Output of a DFT surrogate for materials that may not exist (not first-principles results):

With ML-r2SCAN and r2SCAN+rVV10, we obtain for chalcopyrite LGSe a lattice contribution to the permittivity ε_latt of 2.55.
With ML-r2SCAN meta-GGA, we obtain for B6 O12 Sr2 Zn1 (#2) a lattice contribution to the permittivity ε_latt of 4.17.
With ML-r2SCAN meta-GGA, we obtain for Br7 Cl1 F16 In7 Sc1 (#2) a lattice contribution to the permittivity ε_latt of 4.8.
With ML-r2SCAN meta-GGA, we obtain for Cr1 O15 P3 Rb3 Ti2 (#8) a lattice contribution to the permittivity ε_latt of 8.6.
Calculations on Al8 F32 K1 Rb7 (#4) with ML-r2SCAN+U and HSE06 yield a lattice contribution to the permittivity ε_latt of 4.51.
Calculations on Mg4 Mo2 O9 (#5) with ML-r2SCAN meta-GGA yield a lattice contribution to the permittivity ε_latt of 10.7.
Calculations on Be1 S2 (#186) with ML-r2SCAN+U and r2SCAN+U+rVV10 yield a lattice contribution to the permittivity ε_latt of 1.03.
Calculations on NaSc3P3BrO15 (P21/c) with ML-r2SCAN meta-GGA yield a lattice contribution to the permittivity ε_latt of 6.9.
Calculations on Ga3 O12 Rh2 Y3 (#148) with ML-r2SCAN meta-GGA yield a lattice contribution to the permittivity ε_latt of 11.2.
Calculations on BaBeS2 (Pna21) with ML-r2SCAN meta-GGA yield a lattice contribution to the permittivity ε_latt of 7.3.
Calculations on Ba4 Ra3 Sr8 Te15 (#164) with ML-r2SCAN and r2SCAN+rVV10 yield a lattice contribution to the permittivity ε_latt of 5.6.
Calculations on Hg3 S4 Zn1 (#215) with ML-r2SCAN and r2SCAN+rVV10 yield a lattice contribution to the permittivity ε_latt of 10.5.
Calculations on AlFe2CuO6 (R3) with ML-r2SCAN+U and HSE06 yield a lattice contribution to the permittivity ε_latt of 10.5.
With ML-r2SCAN meta-GGA, we obtain for Ag2 Ge9 Hg1 S10 Se2 (#2) a lattice contribution to the permittivity ε_latt of 8.0.
Calculations on nickel(II) hydroxide (#19) with ML-r2SCAN meta-GGA yield a lattice contribution to the permittivity ε_latt of 3.01.
Calculations on N7 P4 Rb1 (#62) with ML-r2SCAN meta-GGA yield a lattice contribution to the permittivity ε_latt of 4.45.
Calculations on Hg2ZnSe2I2 (C2) with ML-r2SCAN and r2SCAN+rVV10 yield a lattice contribution to the permittivity ε_latt of 6.2.
With ML-r2SCAN+U and HSE06, we obtain for O64 Pb1 Zr31 (#111) a lattice contribution to the permittivity ε_latt of 45.6.
Calculations on B2 Hf1 O6 Sr1 (#148) with ML-r2SCAN meta-GGA yield a lattice contribution to the permittivity ε_latt of 7.7.
With ML-r2SCAN+U and HSE06, we obtain for Ca2 Cu1 O20 Pd1 Te8 (#6) a lattice contribution to the permittivity ε_latt of 11.3.
With ML-r2SCAN+U and PBEsol+U, we obtain for O4 Se4 Si1 V4 (#216) a lattice contribution to the permittivity ε_latt of 3.06.
With ML-r2SCAN meta-GGA, we obtain for Ag2 Cd1 O2 Se2 Si1 (#5) a lattice contribution to the permittivity ε_latt of 5.9.
With ML-r2SCAN and r2SCAN+rVV10, we obtain for Rb3LiSe2Cl12 (P-1) a lattice contribution to the permittivity ε_latt of 4.40.
With ML-r2SCAN+U and HSE06, we obtain for Ca3InCrO6 (R-3c) a lattice contribution to the permittivity ε_latt of 10.3.